Approximate values from a learned model for possibly hypothetical materials (not calculations):

formula, symmetry, theory, remark, highest zone-center phonon frequency [cm-1]
BaGe₄O₅, P4/n, ML-HSEsol, without LO-TO splitting, 726
BaTiPuO6, P312, ML-DFT (r2SCAN), without LO-TO splitting, 690